Machine-learning estimates, not calculations

GaN, interstitial Na atom next to an interstitial Mn atom; surrogate HSE06 (remark: shallow levels aren't counted); (+1/0) CTL above the VBM: 3.15 eV
GeO2 in P3121, C migration by the interstitial mechanism, α-quartz, charge 0; surrogate r2SCAN; migration barrier: 2.2 eV